Machine-learning estimates, not calculations

Q: What does estimated r2SCAN+rVV10 give for Pb (100) on top of ThNi₂ (0001)?
A: The work of separation per unit area is 2.44 J m⁻².

Task: estimate the estimated r2SCAN+rVV10 result for IrGe₄ (0001) on top of AgAlTe₂ (103) (remark: this method failed a lab check: work of separation).
Answer: work of separation per unit area 1.19 J m⁻²

Task: estimate the estimated r2SCAN+rVV10 result for P4/mmm SrNb4O6(001) on Pa-3 RuS2(100) (remark: this method failed a lab check: work of separation).
Answer: work of separation per unit area 1.51 J m⁻²

Q: What does estimated r2SCAN+rVV10 give for Cu (111) on top of TmMg (110)?
A: The work of separation per unit area is 2.97 J m⁻².

Task: estimate the estimated r2SCAN+rVV10 result for I4/mcm Hf2Si(101) on Im-3m Na(110).
Answer: work of separation per unit area 1.01 J m⁻²

Task: estimate the estimated r2SCAN+rVV10 result for Pnnm In4Se3(010) on Pm-3m CsBr(110).
Answer: work of separation per unit area 0.2 J m⁻²

Task: estimate the estimated r2SCAN+rVV10 result for Pm-3m NdCd(111) on P63/mmc ZrNi3(0001).
Answer: work of separation per unit area 3.15 J m⁻²

Q: What does estimated r2SCAN+rVV10 give for LaGa₂ (10-11) on top of Ti₂O (0001)?
A: The work of separation per unit area is 2.87 J m⁻².

Q: What does estimated r2SCAN+rVV10 give for ZrGe (001) on top of TaB (111)?
A: The work of separation per unit area is 3.12 J m⁻².

Task: estimate the estimated r2SCAN+rVV10 result for NiSi₂ (110) on top of Bi₂MgO₆ (110) (remark: this method failed a lab check: work of separation).
Answer: work of separation per unit area 3.26 J m⁻²

Q: What does estimated r2SCAN+rVV10 give for Fd-3m LaNi2(111) on C2/c Pd5B2(201)?
A: The work of separation per unit area is 3.14 J m⁻².

Q: What does estimated r2SCAN+rVV10 give for NiAl(110) on PtCoO2(11−20) (delafossite structure) (remark: this method has passed no lab check, and failed one on pairs that react)?
A: The interface separation energy is 2.85 J m⁻².

Task: estimate the estimated r2SCAN+rVV10 result for PtSe₂ (0001) on top of Ag (111).
Answer: work of separation per unit area 0.98 J m⁻²

Task: estimate the estimated r2SCAN+rVV10 result for the Ca (111)/Zr-ended aluminium diboride-type ZrB₂ (0001) interface (remark: this method has passed no lab check, and failed one on pairs that react).
Answer: interface separation energy 2.17 J m⁻²

Task: estimate the estimated r2SCAN+rVV10 result for Fm-3m Ni(111) on Pnma NiSi(011).
Answer: work of separation per unit area 3.67 J m⁻²

Task: estimate the estimated r2SCAN+rVV10 result for VB (010) on top of MnPt (101).
Answer: work of separation per unit area 4.52 J m⁻²

Q: What does estimated r2SCAN+rVV10 give for 6H SiC (0001)A on top of HfS₂ (0001)?
A: The work of separation per unit area is 0.68 J m⁻².

Q: What does estimated r2SCAN+rVV10 give for Cr₅B₃ (001) on top of cubic LaAlO₃ (110) (remark: this method failed a lab check: work of separation)?
A: The work of separation per unit area is 2.27 J m⁻².

Task: estimate the estimated r2SCAN+rVV10 result for P42/mnm TaO2(100) on Pm-3m LaPd3(111).
Answer: work of separation per unit area 1.7 J m⁻²

Q: What does estimated r2SCAN+rVV10 give for Cu₂SnTe₃ (010) on top of YB₂ (10-10)?
A: The work of separation per unit area is 1.95 J m⁻².

Q: What does estimated r2SCAN+rVV10 give for ZrN (100) on top of MgTa₂O₆ (100) (remark: this method failed a lab check: work of separation)?
A: The work of separation per unit area is 1.29 J m⁻².

Task: estimate the estimated r2SCAN+rVV10 result for LaZn₅ (11-21) on top of TiRe (100).
Answer: work of separation per unit area 3.81 J m⁻²

Task: estimate the estimated r2SCAN+rVV10 result for P-3m1 TiTe2(0001) on I-42d CuGaS2(110) (remark: this method failed a lab check: work of separation).
Answer: work of separation per unit area 0.23 J m⁻²

Q: What does estimated r2SCAN+rVV10 give for Pm-3m Sr3SnO(100) on R-3c NaNO3(10-14) (remark: this method failed a lab check: work of separation)?
A: The work of separation per unit area is 1.99 J m⁻².